SnCoRuAl (F-43m) was studied in ML-r²SCAN, where its C12 equals 129 GPa.